Wherever a method is named below, the value is a machine-learned estimate of what it would give, not a calculation or measurement. Some random noise has been added.

Within ML-r²SCAN+rVV10, the interfacial work of separation for Co (0001) deposited over Cl at 4.0 atoms per nm² on SrO-terminated SrTiO3 (001) (remark: this method failed a lab check: a work of adhesion's change between two substrates) comes to about 0.5 J m⁻².
We report the ML-r²SCAN relaxed separation work (lower of the values for leaving the impurity on the film or on the substrate) for Sb (0001) on Si-terminated W5Si3 (110) with 1.0e15 Si atoms per square centimetre trapped beneath the film (remark: not checked against measurements) as 0.63 J m⁻².
Note that the ML-r²SCAN+rVV10 interfacial work of separation (both surfaces relaxed, impurity retained by the one that binds it more strongly) for a film of Au (001) on NaCl (110) with Cl at 0.81 monolayer coverage at the interface (remark: this method failed a lab check: a work of adhesion's change between two substrates) is about 0.4 J m⁻².
Checked the ML-r²SCAN interfacial work of separation (both surfaces relaxed, impurity retained by the one that binds it more strongly) for the interface between Ti (0001) and WC-terminated W2C (110) containing 8.8 atoms of O per square nanometre (remark: not checked against measurements) and got about 3.33 J m⁻².
The separation energy per unit area (after relaxation, impurity kept on the side that minimizes the energy) that ML-r²SCAN+rVV10 assigns to Ti-terminated Ti3SiC2 (0001) covered first with a sheet density of 1.8e14 Zr atoms per cm² and then with Rh (111) (remark: this method has passed no lab check, and failed one on pairs that react) is 5.0 J m⁻².
The relaxed interfacial work of separation obtained with ML-r²SCAN+rVV10 for β-gallia-structured Ga2O3 (100) covered first with S impurities at 5.7e14 cm⁻² and then with Ca (001) (remark: this method failed a lab check: a work of adhesion's change between two substrates) is about 1.3 J m⁻².
Checked the ML-r²SCAN relaxed work of separation (cost per unit area of detaching the film, with the impurity on the more favourable face) for a layer of Ce (001) on a substrate of Zr-terminated ZrB2 (0001) with 7.7e14 atoms/cm² of B sandwiched between them (remark: not checked against measurements) and got about 3.1 J m⁻².
The short answer is that the ML-r²SCAN work of separation after relaxation for the Nb (110)/Ru-terminated RuSi (111) interface with B at 1/3 monolayer coverage (remark: not checked against measurements) is 4.4 J m⁻².
In this work, the relaxed work of adhesion for a film of NiAl (110) on TiB (210) with 6.4 atoms/nm² of H at the interface (remark: this method has passed no lab check, and failed one on pairs that react) at the ML-r²SCAN+rVV10 level is 2.79 J m⁻².
Evaluating the separation energy per unit area (after relaxation, impurity kept on the side that minimizes the energy) for polar orthorhombic hafnia-structured HfO2 (110) covered first with 10.9 atoms/nm² of O and then with Cu (001) (remark: this method failed a lab check: a work of adhesion's change between two substrates) with ML-r²SCAN+rVV10 gives 1.6 J m⁻².
